| crystal | theory | remark | electron barrier from the first layer into the second [eV] |
|---|---|---|---|
| InAs/Al0.625Ga0.375As0.4375Sb0.5625 heterostructure, pseudomorphic on GaSb(001) | ML-HSE06 with spin–orbit coupling | this method failed a lab check | 1.12 |
| InP0.5625As0.4375/Ga0.25Al0.75As heterostructure, pseudomorphic on In0.25Al0.75As(001) | ML-HSE06 with spin–orbit coupling | this method failed a lab check | 0.63 |
| Al0.875In0.125N/In0.0625Al0.0625Ga0.875N heterostructure, pseudomorphic on GaN(10−10) | ML-HSE06 with spin–orbit coupling | this method failed a lab check | -0.61 |
| In0.125Al0.875As0.25Sb0.75/In0.25Ga0.75As0.0625Sb0.9375 heterostructure, pseudomorphic on GaSb(001) | ML-HSE06 with spin–orbit coupling | this method failed a lab check | -0.56 |
| GaP0.625As0.375/GaP0.375As0.625 heterostructure, pseudomorphic on GaP(001) | ML-HSE06 with spin–orbit coupling | this method failed a lab check | 0.00 |
| In0.375Al0.25Ga0.375As0.375Sb0.625/Al0.3125Ga0.6875As0.75Sb0.25 heterostructure, pseudomorphic on GaAs(001) | ML-HSE06 with spin–orbit coupling | this method failed a lab check | 0.25 |
| Cd0.4375Zn0.5625Se/Mg0.75Cd0.25Se heterostructure, pseudomorphic on InP(001) | ML-HSE06 with spin–orbit coupling | this method failed a lab check | 0.51 |
| In0.125Al0.125Ga0.75As0.125P0.875/GaAs heterostructure, pseudomorphic on In0.875Al0.125P(001) | ML-HSE06 with spin–orbit coupling | this method failed a lab check | -0.27 |